Estimated by a model fitted to DFT

Crystal & Theory & Remark & Ideal work of separation [J/m2] \\
\hline
film of orthorhombic calcium titanate (001) on monoclinic barium orthotitanate (10$\bar{1}$) & ML-r2SCAN+rVV10 & - & 1.2 \\
film of tetragonal bismuth oxyselenide (101) on rhombohedral Bi$_{2}$GeTe$_{4}$(0001) & ML-r2SCAN+rVV10 & - & 0.3 \\
film of orthorhombic Y$_{3}$Ge$_{4}$(001) on tetragonal ditungsten boride (101) & ML-r2SCAN+rVV10 & - & 3.7 \\
film of inverse perovskite Ti$_{3}$AlN(110) on t-ZrO$_{2}$(100) & ML-r2SCAN+rVV10 & this method failed a lab check: work of separation & 2.7 \\
film of cubic trimolybdenum silicide (110) on hexagonal molybdenum monocarbide (11$\bar{2}$0) & ML-r2SCAN+rVV10 & - & 5 \\
Pm-3m BaZrO3(100) on P-62m CaAgP(10-10) & ML-r2SCAN+rVV10 & - & 1.6 \\
film of hexagonal ruthenium(10$\bar{1}$0) on tetragonal iron platinum (001) & ML-r2SCAN+rVV10 & - & 5.4 \\
film of orthorhombic CaAg(010) on cubic argon(111) & ML-r2SCAN+rVV10 & this method failed a lab check: work of separation & 0.1 \\
film of rhombohedral magnesium cyanamide (01$\bar{1}$2) on silica(001) [P4$_{1}$2$_{1}$2] & ML-r2SCAN+rVV10 & - & 1 \\
film of ε-Ni$_{3}$N(11$\bar{2}$1) on cubic iridium(111) & ML-r2SCAN+rVV10 & - & 4.6 \\
film of hexagonal hafnium diboride (0001) on body-centered cubic lithium(111) & ML-r2SCAN+rVV10 & - & 3.6 \\
film of rhombohedral boron(01$\bar{1}$2) on cubic rubidium bromide (100) & ML-r2SCAN+rVV10 & - & 0.6 \\
film of rhombohedral aluminum fluoride (11$\bar{2}$0) on orthorhombic lanthanum indate (100) & ML-r2SCAN+rVV10 & - & 1.4 \\
film of rhombohedral bismuth selenide (0001) on trigonal GST(0001) & ML-r2SCAN+rVV10 & - & 0.3 \\
Fm-3m CoSi2(110) on Fm-3m LiBr(100) & ML-r2SCAN+rVV10 & this method failed a lab check: work of separation & 0.3 \\
film of trigonal Sb$_{2}$Te(0001) on orthorhombic copper germanium telluride (101) & ML-r2SCAN+rVV10 & - & 0.5 \\
film of cubic SrHg(110) on cubic Sr$_{3}$SnO(100) & ML-r2SCAN+rVV10 & - & 1.2 \\
film of cubic zinc telluride (111)B on cubic gallium antimonide (111)A & ML-r2SCAN+rVV10 & - & 1.2 \\
film of cubic YMg(100) on tetragonal Pd$_{4}$Se(110) & ML-r2SCAN+rVV10 & - & 4.7 \\
film of CuAu-type NbIr(101) on cubic cadmium selenide (110) & ML-r2SCAN+rVV10 & this method failed a lab check: work of separation & 1.7 \\
film of monoclinic CuAl(001) on cubic rubidium fluoride (100) & ML-r2SCAN+rVV10 & this method failed a lab check: work of separation & 0.7 \\
film of hexagonal niobium disilicide (0001) on tetragonal dimolybdenum nitride (001) & ML-r2SCAN+rVV10 & - & 4 \\
film of tetragonal copper dialuminide (211) on L12 ScRh$_{3}$(111) & ML-r2SCAN+rVV10 & - & 4.1 \\
film of B1 neodymium antimonide (100) on monoclinic zinc metavanadate (001) & ML-r2SCAN+rVV10 & this method failed a lab check: work of separation & 1.2 \\
Pnnm CaCl2(110) on I-42m Cu2CdSiTe4(001) & ML-r2SCAN+rVV10 & - & 0.3 \\
film of cubic V$_{3}$Sb(110) on monoclinic Ta$_{2}$Se$_{3}$(10$\bar{1}$) & ML-r2SCAN+rVV10 & - & 2.7 \\
R-3m AgScO2(0001) on Fd-3m Si(110) & ML-r2SCAN+rVV10 & - & 2.1 \\
film of cubic barium stannate (100) on α-GaGeTe(0001) & ML-r2SCAN+rVV10 & - & 0.4 \\
film of monoclinic Cu$_{6}$Sn$_{5}$(100) on hexagonal Pt$_{2}$Ge(10$\bar{1}$0) & ML-r2SCAN+rVV10 & - & 2.5 \\
film of NaCl-type gadolinium antimonide (100) on hexagonal LaGa$_{2}$(10$\bar{1}$2) & ML-r2SCAN+rVV10 & - & 1.8 \\
film of hexagonal hafnium diboride (0001) on cubic indium antimonide (111)A & ML-r2SCAN+rVV10 & this method failed a lab check: work of separation & 3 \\
film of cubic titanium nitride (100) on orthorhombic ruthenium diarsenide (101) & ML-r2SCAN+rVV10 & this method failed a lab check: work of separation & 1.7 \\